Q: What does ML-DFT-r2SCAN give for Mn$_{2}$Pt$_{8}$Zn (C2/m)?
A: The shear modulus of elasticity is 75 GPa.

Task: estimate the ML-r²SCAN+rVV10 result for the (112) surface of NaMg4P3 (P4/mmm) (from the bulk band edges).
Answer: VBM depth below vacuum 4.4 eV

Task: estimate the ML-r²SCAN+D3 result for amorphous As31Ge19Se37Te13 (remark: a learned potential made the glass).
Answer: predicted bandgap without tail states 1.4 eV

Task: estimate the ML-r²SCAN+rVV10 result for the (013) surface of MnOAt (Pmmn).
Answer: workfunction 5.2 eV

Q: What does ML-DFT-r2SCAN give for an isolated Zn solute atom in Sn (I4$_{1}$/amd)?
A: The solution energy referenced to the solute's elemental chemical potential is 0.4 eV.

Q: What does ML-DFT-r2SCAN give for Th$_{6}$Sn$_{2}$N (P$\bar{6}$2m)?
A: The bare plasma frequency ω$_{pl}$ is 2.6 eV.

Task: estimate the ML-DFT-r2SCAN result for Cu$_{2}$SeO$_{3}$(010) surface (Cc) (from the bulk band edges).
Answer: VBM depth below vacuum 5.0 eV

Q: What does ML-DFT-PBEsol give for orthorhombic GePt2Sm (Pnma)?
A: The shear modulus of elasticity is 47 GPa.

Q: What does ML-DFT-r2SCAN give for the (101) surface of Ti4CoBi2 (I4/mcm)?
A: The workfunction is 4.1 eV.

Task: estimate the ML-HSE06+SOC result for the interface of InAs with Zn$_{0.4375}$Cd$_{0.4375}$Mg$_{0.125}$Se (substrate: Zn$_{0.375}$Cd$_{0.625}$Se(001)) (remark: this method failed a lab check).
Answer: CBM of Zn$_{0.4375}$Cd$_{0.4375}$Mg$_{0.125}$Se relative to InAs 0.5 eV

Q: What does ML-r²SCAN with HSE06 band edges give for a Sc substitutional on Ce in NaCeOsH$_{6}$ (F$\bar{4}$3m) (remark: further charges may be stable)?
A: The (-/0) CTL above the VBM is 1.4 eV.

Q: What does ML-DFT-r2SCAN give for Ba$_{21}$TaPb$_{7}$O$_{8}$ (P6$_{3}$mc)?
A: The bare plasma frequency ω$_{pl}$ is 0.7 eV.

Q: What does ML-DFT-r2SCAN give for Cd$_{2}$SnSiN$_{4}$ (Pmn2$_{1}$)?
A: The direction-averaged phonon thermal conductivity of the isotopically pure crystal at 300 K from the Boltzmann transport equation with r2SCAN is 21 W/m-K.

Q: What does ML-DFT-r2SCAN give for CsLaTe$_{2}$(210) surface (P4$_{1}$2$_{1}$2)?
A: The surface formation energy is 0.3 J/m^2.

Task: estimate the ML-r²SCAN+rVV10 with HSE06 band edges result for P4/nmm PbClF(001) on top of Pbam PbZrO$_{3}$(011).
Answer: VBM of PbClF relative to PbZrO$_{3}$ -1.0 eV

Task: estimate the ML-r²SCAN+rVV10 result for SnONH(101) surface (Pnma).
Answer: VBM depth below vacuum 5.6 eV

Task: estimate the ML-r²SCAN+rVV10 result for melt-quenched amorphous Bi$_{0.59}$Pb$_{0.33}$W$_{0.08}$O$_{x}$ (remark: a learned potential made the glass).
Answer: elastic modulus 33 GPa

Task: estimate the ML-r²SCAN+rVV10 with HSE06 band edges result for the Rh(111)/spinel-type MgAl$_{2}$O$_{4}$(001) interface.
Answer: Φ$_{Bn}$ 3.6 eV

Task: estimate the ML-DFT-r2SCAN result for La$_{5}$Y$_{10}$Si$_{2}$Ge$_{5}$P$_{4}$Pb$_{10}$ (C2/m).
Answer: E$_{f}$ -1.0 eV per atom

Q: What does an ML model of a learned potential give for melt-quenched amorphous antimony-sulfur (10 at.% Sb and 90 at.% S)?
A: The volumetric mass density is 2.5 g/cm^3.

Task: estimate the ML-DFT-r2SCAN result for Sr$_{2}$SiO$_{4}$ (Cmc2$_{1}$).
Answer: shear modulus of elasticity 57 GPa

Task: estimate the ML-DFT-r2SCAN result for CaAgScSe3 (P21/m).
Answer: ε$_{inf}$ 7.8

Q: What does ML-DFT-r2SCAN give for the (001) surface of LiSrTi2TaC2O3 (P21/m)?
A: The surface formation energy is 0.8 J/m^2.

Task: estimate the ML-DFT-r2SCAN result for ThB$_{2}$C(100) surface (Cmmm).
Answer: surface formation energy 1.8 J/m^2